Compound; Space group; Method; Remark; Result
rhombohedral SrY2Pd9; R-3m; ML-DFT-r2SCAN; -; formation energy -0.7 eV/atom
Sr4BeSb2Te2; Pccm; ML-DFT-HSE06; -; predicted band gap 1.1 eV
ZrIr3 on H-terminated diamond (111); -; ML-DFT-r2SCAN; -; interface energy 1.2 J/m²
In0.625Ga0.375As0.4375P0.5625/Al0.1875Ga0.8125As0.9375Sb0.0625 on InP(110); -; ML-HSE06 + SOC; this method failed a lab check; hole barrier from the first layer into the second -0.3 eV